tetragonal SnCd₂SiP₄ in I4̄, no. 82, phosphorus vacancy defect (VP) by ML-HSE06 (remark: further charges may be stable) => (1+/0) thermodynamic transition level above the valence band edge 0.97 eV
orthorhombic calcium gallium nitride (Ca₃Ga₂N₄) in Cmce, no. 64 by ML-r2SCAN => mh* 1.10 mₑ
ScSi on H-terminated diamond(110) by ML-r2SCAN => areal energy density of the interface 0.57 J m-2
triclinic AlMo₃P₁₅Pt₁₀ in P1̄, no. 2 by ML-r²SCAN, quasi-harmonic to first order => r²SCAN orientation-averaged coefficient of linear thermal expansion at 300 K 6.1 ppm/K
film of Ga(010) on N-terminated ε-Fe2N-type Ta₂N(1̄21̄1) by ML-r²SCAN+rVV10 (remark: this method failed a lab check) => ideal work of separation (W_sep) 2.45 J m-2
monoclinic cesium titanium fluoride (Cs₄TiF₁₀) in C2, no. 5 by ML-PBEsol+U (remark: without LO-TO splitting) => ω_max(Γ) 631 cm-1
Ir2TiBr8 in Cmm2 by ML-r²SCAN+U+rVV10 => bulk modulus B 20.2 GPa
Gd2H2I3Br in P3m1 by ML-r²SCAN+rVV10 and PBEsol+U => high-frequency dielectric constant ε∞ 5.36
tetragonal gallium vanadate in I4̄, no. 82, (121) facet by ML-r²SCAN+rVV10 => surface formation energy 0.77 J m-2
orthorhombic Y-Pd-Pt-Ni compound Y₂PdPtNi₄ in Amm2, no. 38 by ML-r2SCAN => bulk modulus B 141 GPa
monoclinic Hf₂GeSi in P2₁/m, no. 11 by ML-r2SCAN => G-modulus 90 GPa
Ge(SeO3)2 in P21/c, interstitial H by ML-HSE06 (remark: further charges may be stable) => (0/1−) thermodynamic transition level above the valence band edge 4.14 eV
amorphous SiO2/HfO2 with an oxide layer of 75% La and 25% Mo by ML-r2SCAN (remark: a learned potential made the glass; this method failed a lab check; the HfO2 is largely crystalline) => ΔVt -0.517 V
rhombohedral sodium indium sulfide (NaInS₂) in R3̄m, no. 166, (101̄4) facet by ML-r²SCAN+rVV10 => IP 5.64 eV
P6₃cm GdInO₃(101̄0)/F4̄3m SiGe(110) heterostructure by ML-r²SCAN+rVV10 with HSE06 band edges (remark: 4f levels left out) => valence-band offset (film minus the substrate) -3.03 eV
BaTiO3/Ba0.5Pb0.5Sn0.25Ti0.75O3 on NdScO3(001) by an ML model of a dielectric-dependent hybrid + SOC (remark: this method failed a lab check) => valence-band offset (first layer minus the second layer) -0.21 eV
trigonal Ag₇B₈O₃ in P3̄m1, no. 164, (011̄6) facet by ML-r2SCAN => vacuum work function 4.82 eV
monoclinic strontium ruthenium oxide (SrRu₃O₉) in P2₁/m, no. 11 by ML-r2SCAN => average linear thermal expansivity at T = 300 K 7.2 ppm/K
monoclinic germania in P2₁/c, no. 14, iridium substitutional on germanium (IrGe), in the growth environment that most promotes this defect by ML-r²SCAN with HSE06 band edges (remark: further charges may be stable) => formation energy for EF in the middle of the band gap 0.77 eV
Li3TaO4 in C2/c, at 300 K by ML-r2SCAN => lattice thermal conductivity κ_pure of isotopically pure material 3.19 W m⁻¹ K⁻¹
monoclinic Zn₂BPN₄ in Pc, no. 7 by ML-r2SCAN => average linear thermal expansivity at T = 300 K 4.5 ppm/K
amorphous Si46Ta40Hf14 oxide by ML-r²SCAN with HSE06's shift (remark: a learned potential made the glass; this method failed a lab check) => predicted E_Tauc 5.12 eV
orthorhombic sodium indate in Fdd2, no. 43, (120) facet by ML-r2SCAN => surface formation energy 0.91 J m-2
triclinic indium gallium oxide (InGa₇O₁₂) in P1̄, no. 2, hydrogen at an interstitial site (Hᵢ) by ML-r²SCAN with HSE06 band edges (remark: further charges may be stable) => (1+/0) thermodynamic transition level above the valence band edge 3.90 eV